Estimates, from a fitted model

Columns: ML-estimated Debye temperature [K]; ML-estimated energy of formation [eV/atom]; ML-estimated bulk modulus [gigapascals]
Ba0.34Fe0.51Ir4As12 = 319, -0.47, 147
PtCd3Ba = 172, -0.47, 52
Ge5Pd2 = 291, -0.27, 113
VZrGe3 = 397, -0.54, 129
O5As3 = 245, -1.37, 17.6
TmBr3 = 139, -2.16, 17.3
ZnFeAsF = 306, -1.11, 82
Sn2PdBa = 207, -0.75, 53
FeCu2Ge = 354, -0.01, 141
AgCr2Te3.97S0.03 = 141, -0.33, 55
LiZn2 = 334, -0.19, 52
Ba2GeO4 = 315, -2.83, 74
cubic AgZr4Ca3 (Pm-3m) = 229, -0.03, 47.9
Zr1.4Ni2Sn1.6 = 352, -0.63, 138
In2Sb (P63/mmc) = 134, -0.05, 43.3
Ta2Ge0.1P0.9C = 451, -0.81, 263
CdBr = 138, -0.80, 21.2
Ni2AlCl = 298, -0.71, 72
WO2.54F0.46 = 342, -2.28, 120
NiF4 = 320, -1.48, 26.1
VTiAlNi = 458, -0.41, 141
Os3B = 376, -0.07, 389
Y2Si5Ni14 = 419, -0.58, 173
Eu2MgN2 (P63/mmc) = 330, -1.08, 83